Machine-learning estimates, not calculations

With ML-estimated r2SCAN+rVV10, we obtain for iridium(111) in contact with N-terminated Ti3AlN(001) (antiperovskite structure) (remark: this method has passed no lab check, and failed one on pairs that react) a separation work of 4.6 J/m^2.

Calculations on the orthorhombic Pt2Ge3(100)/zircon-type yttrium orthovanadate (100) interface with ML-estimated r2SCAN+rVV10 (remark: this method failed a lab check: work of separation) yield an ideal work of separation (W_sep) of 0.9 J/m^2.

Calculations on P63/mmc Zr2InN(0001) on I-42d CuAlTe2(103) with ML-estimated r2SCAN+rVV10 (remark: this method failed a lab check: work of separation) yield an ideal work of separation (W_sep) of 2.4 J/m^2.

With ML-estimated r2SCAN+rVV10, we obtain for the rhombohedral antimony(0001)/hexagonal InGaO3(0001) interface (remark: this method failed a lab check: work of separation) an ideal work of separation (W_sep) of 0.3 J/m^2.

With ML-estimated r2SCAN+rVV10, we obtain for Ba(110) on KMgF3(110) (cubic perovskite structure) (remark: this method failed a lab check: a work of adhesion's change between two substrates) a separation work of 0.5 J/m^2.

Calculations on the orthorhombic red lead (100)/cubic rubidium hexachloroplatinate (100) interface with ML-estimated r2SCAN+rVV10 yield an ideal work of separation (W_sep) of 0.2 J/m^2.

With ML-estimated r2SCAN+rVV10, we obtain for the cubic titanium carbide (100)/trigonal IrGe4(10-11) interface an ideal work of separation (W_sep) of 2.2 J/m^2.

Calculations on the cubic lead telluride (100)/cubic silver oxide (110) interface with ML-estimated r2SCAN+rVV10 yield an ideal work of separation (W_sep) of 1.1 J/m^2.

With ML-estimated r2SCAN+rVV10, we obtain for the hexagonal YGa2(11-20)/trigonal praseodymium oxyselenide (0001) interface (remark: this method failed a lab check: work of separation) an ideal work of separation (W_sep) of 1.5 J/m^2.

Calculations on the hexagonal strontium(10-11)/rhombohedral RbLuSe2(10-11) interface with ML-estimated r2SCAN+rVV10 (remark: this method failed a lab check: work of separation) yield an ideal work of separation (W_sep) of 0.5 J/m^2.

With ML-estimated r2SCAN+rVV10, we obtain for the hexagonal niobium nitride (10-10)/hexagonal niobium diselenide (0001) interface an ideal work of separation (W_sep) of 0.6 J/m^2.

Calculations on the tetragonal molybdenum disilicide (101)/tetragonal dihafnium silicide (101) interface with ML-estimated r2SCAN+rVV10 yield an ideal work of separation (W_sep) of 3.9 J/m^2.